Estimated by a model fitted to DFT

| compound | space group | case | functional | result |
|---|---|---|---|---|
| α-GaN | - | Cl<sub>N</sub>–V<sub>Ga</sub> pair | ML-estimated HSE06 | binding energy (positive if they attract) (Fermi level at the valence band's top) 1.54 eV |
| hafnon (HfSiO<sub>4</sub>) | - | Ge<sub>Si</sub>–Mg<sub>Si</sub> pair | ML-HSE06 | binding energy (positive if they attract) (between neutral defects) 0.19 eV |
| zinc-blende InP | - | Sr<sub>In</sub>–O<sub>i</sub> pair | surrogate HSE06 | binding energy (positive if they attract) (Sr_In(-1) + O_i(0) → Sr_In–O_i(-1)) 0.25 eV |
| wurtzite ZnO | P63mc | interstitial Cr next to interstitial F | ML-HSE06 | binding energy (positive if they attract) (between neutral defects) 2.69 eV |
| 4H-SiC | - | F<sub>C</sub>–Te<sub>C</sub> pair | estimated HSE06 | binding energy (positive if they attract) (F_C(-1) + Te_C(0) → F_C–Te_C(-1)) 2.01 eV |
| monoclinic HfO2 | P21/c | F on O's site next to interstitial Li | surrogate HSE06 | binding energy (positive if they attract) (between neutral defects) 0.73 eV |
| rhombohedral perovskite LaAlO<sub>3</sub> | - | Y<sub>La</sub>–V<sub>La</sub> pair | ML-HSE06 | binding energy (positive if they attract) (Fermi level at mid-gap) -0.01 eV |
| 2H-WSe2 | P63/mmc | Zn on W's site next to a vacancy of W | surrogate HSE06 | binding energy (positive if they attract) (Zn_W(-1) + v_W(0) → Zn_W–v_W(-1)) 1.39 eV |
| anatase TiO<sub>2</sub> | - | Br<sub>O</sub>–Ni<sub>Ti</sub> pair | ML-HSE06 | binding energy (positive if they attract) (Fermi level at mid-gap) 0.67 eV |
| diamond-cubic Ge | Fd-3m | Mn<sub>Ge</sub>–P<sub>Ge</sub> pair | ML-predicted HSE06 | binding energy (positive if they attract) (Mn_Ge(-1) + P_Ge(+1) → Mn_Ge–P_Ge(0)) 0.75 eV |
| zinc-blende CdTe | - | In<sub>Cd</sub>–Ni<sub>Cd</sub> pair | ML-estimated HSE06 | binding energy (positive if they attract) (In_Cd(+1) + Ni_Cd(0) → In_Cd–Ni_Cd(+1)) 0.01 eV |
| cubic In<sub>2</sub>O<sub>3</sub> | - | Mg<sub>In</sub>–Ta<sub>In</sub> pair | ML-estimated HSE06 | binding energy (positive if they attract) (Mg_In(0) + Ta_In(+2) → Mg_In–Ta_In(+2)) 0.28 eV |